formula	method	remark	estimated Tauc band gap [eV]
amorphous B16.3Si14.3Y8.1O53.3N8	ML-r2SCAN with HSE06's shift	a learned potential made the glass; this method failed a lab check	5.65
amorphous Ti52Nb26La22 oxide	ML-r2SCAN with HSE06's shift	a learned potential made the glass; this method failed a lab check	4.22
amorphous Y23.9Ti13.4O62.7	ML-r2SCAN with HSE06's shift	a learned potential made the glass; this method failed a lab check	4.52
amorphous Sn81Al10Hf9 oxide	ML-r2SCAN with HSE06's shift	a learned potential made the glass; this method failed a lab check	2.60
amorphous Mg15La11.7Y8.3Ge6.7O58.3	ML-r2SCAN with HSE06's shift	a learned potential made the glass; this method failed a lab check	5.09
amorphous lithium-iron-tellurium-selenium (22 at.% Li, 12 at.% Fe, 49 at.% Te and 17 at.% Se)	ML-r2SCAN with HSE06's shift	a learned potential made the glass; this method failed a lab check	1.05
amorphous Si19.2Ca7Nb4.9Zr3.8O65.2	ML-r2SCAN with HSE06's shift	a learned potential made the glass; this method failed a lab check	4.87
amorphous Al29.4Mg13.2O57.4	ML-r2SCAN with HSE06's shift	a learned potential made the glass; this method failed a lab check	5.09
amorphous tin-silicon-selenium (16 at.% Sn, 52 at.% Si and 32 at.% Se)	ML-r2SCAN with HSE06's shift	a learned potential made the glass; this method failed a lab check	1.05
amorphous Zr41Ge33Ta26 oxide	ML-r2SCAN with HSE06's shift	a learned potential made the glass; this method failed a lab check	5.02
amorphous Ta18.5Li15.4Y3.1Ti1.5O61.5	ML-r2SCAN with HSE06's shift	a learned potential made the glass; this method failed a lab check	4.72
amorphous Hf26.4Te4.4Y3O66.2	ML-r2SCAN with HSE06's shift	a learned potential made the glass; this method failed a lab check	4.47
amorphous Ta12.6Ga12Hf8.6O66.8	ML-r2SCAN with HSE06's shift	a learned potential made the glass; this method failed a lab check	4.91
amorphous B24.3Si15.6O45.1N15	ML-r2SCAN with HSE06's shift	a learned potential made the glass; this method failed a lab check	5.47
amorphous Ge31.2Si5.9O40.3N22.6	ML-r2SCAN with HSE06's shift	a learned potential made the glass; this method failed a lab check	3.64
amorphous silver-tungsten-sulfur (85 at.% Ag, 10 at.% W and 5 at.% S)	ML-r2SCAN with HSE06's shift	a learned potential made the glass; this method failed a lab check	2.10